Machine-learning estimates, not calculations

Be on Al's site next to Si on Al's site in theta-Al2O3 (C2/m) was studied in ML-estimated HSE06 (remark: shallow levels aren't counted), where its energy of the 0/-2 transition below the conduction band bottom equals 0.03 eV.